Surrogate-model predictions

| compound | symmetry | system | functional | result |
|---|---|---|---|---|
| anatase TiO2 | - | beryllium at an interstitial site paired with carbon replacing titanium (Be_i–C_Ti) | ML-estimated hybrid DFT (HSE06) | pair binding energy for C_Ti^{0} + Be_i^{2+} → (C_Ti-Be_i)^{2+} (positive = bound) 0.93 eV |
| wurtzite AlN | - | aluminum interstitial paired with chlorine replacing nitrogen (Al_i–Cl_N) | ML-estimated hybrid DFT (HSE06) | pair binding energy for E_F at midgap (positive = bound) -2.49 eV |
| α-quartz SiO2 | - | fluorine at an interstitial site paired with a silicon-site vacancy (F_i–V_Si) | ML-predicted hybrid DFT (HSE06) | pair binding energy for V_Si^{2-} + F_i^{-} → (V_Si-F_i)^{3-} (positive = bound) 0.16 eV |
| zinc-blende GaAs | F-43m | Ti on Ga's site next to interstitial Li | ML-hybrid DFT (HSE06) | pair binding energy for E_F at midgap (positive = bound) 0.05 eV |
| monoclinic HfO2 | P21/c | Ag on Hf's site next to Si on Hf's site | estimated hybrid DFT (HSE06) | pair binding energy for Ag_Hf^{-} + Si_Hf^{0} → (Ag_Hf-Si_Hf)^{-} (positive = bound) 1.13 eV |
| tetragonal SrTiO3 | - | manganese at an interstitial site paired with iron replacing titanium (Mn_i–Fe_Ti) | ML-estimated hybrid DFT (HSE06) | pair binding energy for Fe_Ti^{-} + Mn_i^{4+} → (Fe_Ti-Mn_i)^{3+} (positive = bound) 0.56 eV |
| zincblende GaSb | F-43m, No. 216 | hydrogen at an interstitial site paired with chromium at an interstitial site (H_i–Cr_i) | ML-hybrid DFT (HSE06) | pair binding energy for E_F at midgap (positive = bound) 0.82 eV |
| zincblende GaP | - | manganese replacing gallium paired with magnesium replacing gallium (MnGa–MgGa) | surrogate hybrid DFT (HSE06) | pair binding energy for Mg_Ga^{-} + Mn_Ga^{0} → (Mg_Ga-Mn_Ga)^{-} (positive = bound) 0.14 eV |
| 3C-SiC | - | silicon-site vacancy paired with scandium replacing carbon (VSi–ScC) | ML-estimated hybrid DFT (HSE06) | pair binding energy for Sc_C^{+} + V_Si^{0} → (Sc_C-V_Si)^{+} (positive = bound) 4.89 eV |
| rutile SnO2 | P42/mnm | Re on Sn's site next to interstitial Cr | ML-estimated hybrid DFT (HSE06) | pair binding energy for Re_Sn^{+} + Cr_i^{+} → (Re_Sn-Cr_i)^{2+} (positive = bound) 0.43 eV |
| c-In2O3 | - | tungsten replacing indium paired with calcium replacing indium (WIn–CaIn) | estimated hybrid DFT (HSE06) | pair binding energy for neutral pair from neutral constituents (positive = bound) 3.34 eV |
| HfSiO4 | I41/amd | Sc on Hf's site next to Sc on Si's site | ML-estimated hybrid DFT (HSE06) | pair binding energy for Sc_Hf^{-} + Sc_Si^{0} → (Sc_Hf-Sc_Si)^{-} (positive = bound) 0.34 eV |
| cubic BAs | - | oxygen at an interstitial site paired with tin replacing boron (O_i–Sn_B) | ML-predicted hybrid DFT (HSE06) | pair binding energy for neutral pair from neutral constituents (positive = bound) -0.05 eV |
| diamond cubic Si | Fd-3m, No. 227 | substitutional scandium atom paired with a substitutional beryllium atom (ScSi–BeSi) | surrogate hybrid DFT (HSE06) | pair binding energy for E_F at midgap (positive = bound) 0.63 eV |
| sapphire (Al2O3) | - | beryllium at an interstitial site paired with yttrium replacing aluminum (Be_i–Y_Al) | estimated hybrid DFT (HSE06) | pair binding energy for Y_Al^{0} + Be_i^{0} → (Y_Al-Be_i)^{0} (positive = bound) 0.48 eV |
| monoclinic Ga2O3 | - | lithium at an interstitial site paired with tellurium replacing oxygen (Li_i–Te_O) | surrogate hybrid DFT (HSE06) | pair binding energy for Te_O^{2+} + Li_i^{+} → (Te_O-Li_i)^{3+} (positive = bound) -0.32 eV |
| rhombohedral LaAlO3 | R-3c | Ge on La's site next to interstitial Cr | estimated hybrid DFT (HSE06) | pair binding energy for Ge_La^{+} + Cr_i^{4+} → (Ge_La-Cr_i)^{5+} (positive = bound) 0.69 eV |
| zincblende AlAs | - | hydrogen at an interstitial site paired with gallium replacing arsenic (H_i–Ga_As) | surrogate hybrid DFT (HSE06) | pair binding energy for E_F at midgap (positive = bound) 1.18 eV |
| hexagonal BN | - | sodium at an interstitial site paired with carbon replacing boron (Na_i–C_B) | surrogate hybrid DFT (HSE06) | pair binding energy for C_B^{-} + Na_i^{-} → (C_B-Na_i)^{2-} (positive = bound) 1.72 eV |
| zincblende ZnSe | - | oxygen at an interstitial site paired with strontium replacing zinc (O_i–Sr_Zn) | estimated hybrid DFT (HSE06) | pair binding energy for neutral pair from neutral constituents (positive = bound) 0.3 eV |
| fluorite CaF2 | - | sodium at an interstitial site paired with nitrogen at an interstitial site (Na_i–N_i) | surrogate hybrid DFT (HSE06) | pair binding energy for neutral pair from neutral constituents (positive = bound) 5.5 eV |
| ceria (CeO2) | - | fluorine at an interstitial site paired with nickel replacing cerium (F_i–Ni_Ce) | ML-estimated hybrid DFT (HSE06) | pair binding energy for Ni_Ce^{2-} + F_i^{-} → (Ni_Ce-F_i)^{3-} (positive = bound) 0.3 eV |
| diamond (C) | - | substitutional titanium atom paired with a substitutional aluminum atom (TiC–AlC) | surrogate hybrid DFT (HSE06) | pair binding energy for Al_C^{0} + Ti_C^{0} → (Al_C-Ti_C)^{0} (positive = bound) 1.54 eV |
| 2H-MoS2 | P63/mmc, No. 194 | molybdenum interstitial paired with cobalt at an interstitial site (Mo_i–Co_i) | ML-predicted hybrid DFT (HSE06) | pair binding energy for Co_i^{0} + Mo_i^{+} → (Co_i-Mo_i)^{+} (positive = bound) 0.57 eV |